# Surrogate-model predictions for real and hypothetical materials (not first-principles results)

formula & symmetry & functional & phonon-limited resistivity at 300 K [μΩ cm] \\
\hline
FeCo₃Ga₄ & Im-3m & ML-PBEsol & 6.6 \\
MoCu₄In & P6₃mc & ML-PBEsol & 32.7 \\
CaIr2P2 & I4/mmm & ML-PBEsol + SOC & 51 \\
La₂BPPd₂ & P-1 & ML-r2SCAN & 87 \\
Y₄Se₃ & Cmmm & ML-r2SCAN & 68 \\
BaBe₅ & P-3 & ML-r2SCAN & 42.6 \\
Tm4HgS2 & Cmcm & ML-r2SCAN & 75 \\
LuScPd & P2₁/c & ML-r2SCAN & 115 \\
Ru₈N₅ & R-3m & ML-r2SCAN & 33.3 \\
ScIr₂Sr & P4/mmm & ML-PBEsol + SOC & 6.8 \\
NdAuSb₂ & P4/nmm & ML-r2SCAN & 28.6 \\
Pb₂IrO₃ & Immm & ML-PBEsol + SOC & 29.0 \\
Ti₆OAs₅ & C2/m & ML-r2SCAN & 86 \\
Y6AlS5 & C2/m & ML-r2SCAN & 26.2 \\
NiSi₂P₃ & Imm2 & ML-r2SCAN & 34.7 \\
MgAl₂Ga₃ & Ia-3 & ML-PBEsol & 9.0 \\
MgCo₂Ir₃ & I-42m & ML-r2SCAN & 36.5 \\
Dy₄Ni₃Ir & Pmm2 & ML-r2SCAN & 31.4 \\
MoIr₅Pt₃ & P4₂/mcm & ML-r2SCAN & 17.7 \\
Zn4In9Cu2 & P-4m2 & ML-PBEsol + SOC & 10.8 \\
Ti₄ZnNi₁₄Rh₅ & Cmmm & ML-PBEsol & 22.1 \\
Y₄Al₆Zn₅W₉ & C2/m & ML-PBEsol + SOC & 96 \\
ZrNb3C4 & Cmmm & ML-PBEsol & 20.8 \\
Sc8Ga2Sn & C2/m & ML-PBEsol & 156 \\
CoRhAs & P4/nmm & ML-r2SCAN & 22.9 \\
Ge₃Se₄ & I-43d & ML-r2SCAN & 88 \\
NiCu₄P₂ & P4₂/mnm & ML-r2SCAN & 21.2 \\
Ta₂C & Aem2 & ML-r2SCAN & 24.4 \\
Th₂Cr₁₂As₃C₈ & Cmcm & ML-r2SCAN & 129 \\
GdRhB & P4/nmm & ML-r2SCAN & 37.1 \\
Sc2ZrRu5Si2 & P4/mbm & ML-r2SCAN & 42.9 \\
Ti7Al13 & P-3 & ML-r2SCAN & 51 \\